Every entry in this file is a machine-learned estimate of what the listed functional would return, not a calculated or measured result. Some random noise has been added.

Based on estimated r²SCAN+rVV10, the work of adhesion (energy per area to part the interface into relaxed surfaces, leaving the impurity where the energy is lower) for Zr(0001) on La2O3(0001) with an amount of nitrogen equivalent to 1.08 ML where the two meet (remark: this method failed a lab check: a work of adhesion's change between two substrates) is estimated at 1.2 J/m^2.
Density functional theory with estimated DFT-HSE06 puts the E_bind (neutral defects, isolated defects minus complex) for a vacancy of O next to interstitial Na in Cu2O (Pn-3m) at about 0.3 eV.
In estimated DFT-r2SCAN, the best-site segregation energy (interface minus semiconductor interior) associated with a single bismuth atom replacing Si at the interface of Si(111) with an overlayer of TiNi2Ga (relaxed from COD 1522461) (remark: an idealized interface) is -0.19 eV.
The estimated DFT-r2SCAN film-substrate work of separation (including relaxation, with the impurity remaining on the surface where it is more stable) for an overlayer of CuZn(110) on Zr-terminated Zr2SnC(0001) with 10.2 atoms/nm² of carbon at the buried interface (remark: not checked against measurements) is 2.1 J/m^2.
With exchange and correlation described by estimated r²SCAN+rVV10, the relaxed adhesion energy (work per area to split the interface, minimized over which surface keeps the impurity) for the Ag(001)-on-HfC(001) interface carrying 0.69 ML of boron (remark: this method has passed no lab check, and failed one on pairs that react) is 2.4 J/m^2.
Q: What is the estimated DFT-HSE06 incremental binding energy (separate cluster and interstitial minus the combined complex, all neutral) for a vacancy with four Be on neighbouring lattice sites in germanium (Ge) after capturing the Pd_i defect? A: 2.39 eV.
If you need the interfacial dopant segregation energy for nitrogen occupying one Si site at the plane of contact between YIr and Si(001) (remark: an idealized interface), estimated DFT-r2SCAN gives about -2.41 eV.
When a Sr_B-Se_N pair in zinc-blende BN is treated with estimated DFT-HSE06, the binding energy (positive if they attract) (between neutral defects) is 2.33 eV.
For substitutional carbon on the Si site at an interface site in the TiB2/Si(111) stack (remark: an idealized interface), estimated DFT-r2SCAN gives the segregation energy per atom (most stable interface position minus a position inside the semiconductor) as -0.4 eV.
In this work, the segregation energy (best interface site versus semiconductor bulk, negative values favour pile-up) for the tungsten interstitial at the interface of Si(110) with an overlayer of Cr3Si (remark: an idealized interface) at the estimated DFT-r2SCAN level is about -2.7 eV.
Next is the MgSb3V complex in diamond cubic Si, where estimated DFT-HSE06 puts the cluster binding energy (isolated neutral vacancy and dopants minus the neutral cluster) at 7.1 eV.
Next is AlF3(10-10) coated with Ti(0001), with sulfur at an areal density of 2.5 nm^-2 at the boundary (remark: this method failed a lab check: a work of adhesion's change between two substrates), where estimated r²SCAN+rVV10 puts the relaxed work of separation (impurity left on the energetically preferred surface) at about 1.1 J/m^2.
Question: For Ir(111) in contact with baddeleyite-type ZrO2(111) across an interface containing 3.0e14 atoms/cm² of fluorine (remark: this method failed a lab check: a work of adhesion's change between two substrates), what is the relaxed interfacial work of separation in estimated r²SCAN+rVV10? Answer: 1.5 J/m^2.
The binding energy (positive if they attract) (between neutral defects) that estimated DFT-HSE06 assigns to Hf<sub>i</sub>-Al<sub>i</sub> in diamond cubic silicon is 1.2 eV.
Within estimated DFT-r2SCAN, the interfacial dopant segregation energy for selenium on the Ge sublattice at the interface that Ge(111) forms with Cr (bcc) (remark: an idealized interface) comes to -2.0 eV.
We report the estimated DFT-HSE06 E_b (neutral defects, energy cost of separating the pair) for the V_Cu-Ag_i complex in cuprite Cu2O as about 3.1 eV.
Evaluating the binding energy (positive if they attract) (between neutral defects) for the Sc_Ga-Hf_Ga associate in beta-Ga2O3 (No. 12) with estimated DFT-HSE06 gives 0.63 eV.
